rhombohedral RbErO2 (10-14)/cubic AlAs (110) interface by ML-r2SCAN+rVV10 with HSE06 band edges (remark: 4f levels left out) → valence offset (film less substrate) -1.6 eV
Ti3Pt5 on GaN (10-10) by ML-r2SCAN → interface energy 1.1 J/m²
amorphous Pr0.6Ga0.4O0.91N0.39 on InP by ML-r2SCAN with hybrid band edges (remark: a learned potential made the glass; this method failed a lab check; 4f levels left out) → electron barrier 1.6 eV
Li2Mg2W2O9 (P3c1) by ML-HSE06 with spin-orbit coupling where it matters, over all directions → electron effective mass 2.7 m_e
YCoNiC (P4/nmm), neutral missing carbon atom, C-rich by ML-r2SCAN → formation energy 1.2 eV
monoclinic Sc2Si2O7 (110) covered by δ-NbN (100) by ML-r2SCAN+rVV10 (remark: this method failed a lab check) → work of separation 1.2 J/m²
La2W2Si2C (C2/m) by ML-r2SCAN → formation energy -0.5 eV/atom
BaSrGe3 (Cmcm) by ML-r2SCAN → estimated band gap 0.0 eV
TiB2 on GaP (100) by ML-r2SCAN with HSE06 band edges (remark: this method failed a lab check) → electron barrier 1.0 eV
Ca4YGaAl2O10 (P21/c) by ML-PBEsol → bulk modulus 119 GPa
V2Ga5 on GaN (000-1) by ML-r2SCAN with HSE06 band edges (remark: this method failed a lab check) → electron barrier 0.4 eV
barium selenide (Fm-3m), potassium-on-barium substitution by ML-HSE06 (remark: further charges may be stable) → transition level above valence band (+1/0) 0.0 eV
Ac3Ti3Al4P3N15 (P-1) by ML-r2SCANh → static dielectric constant 18
Pb3SbF9 (P4/nmm) by ML-r2SCAN → electronic permittivity by r2SCAN 3.3
amorphous Ge18Si16S45Te21 by an ML model of a learned potential → density 3.1 g/cm³
RbK2PdF5 (P4/mbm) by ML-r2SCAN → static dielectric constant 7
CoNi8 (I4/mmm) by ML-r2SCAN → shear modulus 109 GPa
BaV4Ni9H2O19 (Pbcm) by ML-HSE06 → electronic permittivity 4.5
Ti63Pd (Fmm2) by ML-r2SCAN → estimated band gap 0.0 eV
junction between Si0.78125Ge0.125Sn0.09375 and SiGe (Ge content 50%) (substrate: Ge0.90625Sn0.09375(001)) by ML-HSE06 + SOC (remark: this method failed a lab check) → electron barrier from the first layer into the second 0.1 eV
PrFePd3 (P4mm) by ML-r2SCAN (remark: 4f levels left out) → estimated band gap 0.0 eV
RbPrS2 (R-3m) by ML-r2SCAN+rVV10 → formation energy -2.1 eV/atom
barium yttrium oxide (Fd-3m) by ML-r2SCAN → static dielectric constant 15
amorphous Al77Zr15Se8 oxide by ML-r2SCAN (remark: a learned potential made the glass) → estimated gap with tail states 3.9 eV
Cs3NbH8 (Cm) by ML-r2SCAN → hole mass 8 m_e
Ta4PdZr (P4/mcc) by ML-r2SCAN → shear modulus 59 GPa
TlCd3H4O6F4 (P1) by ML-r2SCAN+rVV10 → estimated band gap 1.1 eV
BeGa4P4S (R3m), gallium-on-beryllium antisite defect by ML-HSE06 (remark: further charges may be stable) → transition level above valence band (+1/0) 2.3 eV
crystalline Hf3NbC4 deposited on a-HfO2, with 7 interfacial O atoms per nm² by ML-r2SCAN (remark: a learned potential made the glass; this method failed a lab check) → effective work function 3.7 eV
ZnGeAsP (I212121) by ML-r2SCAN+rVV10 → mean lattice thermal conductivity with one isotope of each element at 300 K by the Boltzmann equation in r2SCAN 25 W/(m K)
monoclinic ScAl3N4 (010) [wurtzite (11-20)] covered by tetragonal Ag2BaGeS4 (001) by ML-r2SCAN+rVV10 (remark: this method failed a lab check) → work of separation 0.8 J/m²
MnCoPtAl (F-43m) by ML-r2SCAN → plasma frequency 5.3 eV